ML-r2SCAN+rVV10 shifted to the HSE06 gap gives monoclinic K2Ca2USe6 in C2/m an optical birefringence (λ → ∞) of 0.17.

ML-r2SCAN+rVV10 shifted to the HSE06 gap predicts that tetragonal SrInAlTe4 in P4/nbm has an optical birefringence (λ → ∞) of 0.25.

ML-r2SCAN+U shifted to the HSE06 gap predicts that rhombohedral AcScCr2O6 in R3 has an optical birefringence (λ → ∞) of 0.026.

ML-r2SCAN shifted to the HSE06 gap gives orthorhombic Cs2BO2(OH) in Pnma an optical birefringence (λ → ∞) of 0.05.

ML-r2SCAN+rVV10 shifted to the HSE06 gap gives triclinic C24H32N6O2S4 in P-1 an optical birefringence (λ → ∞) of 0.4.

ML-r2SCAN+rVV10 shifted to the HSE06 gap gives Cs3Re2OCl10 in I4/mmm an optical birefringence (λ → ∞) of 0.3.

ML-r2SCAN+rVV10 shifted to the HSE06 gap gives monoclinic KPuBr5 in C2/c an optical birefringence (λ → ∞) of 0.13.

ML-r2SCAN+rVV10 shifted to the HSE06 gap predicts that orthorhombic Nb2AsS10 in P21212 has an optical birefringence (λ → ∞) of 0.26.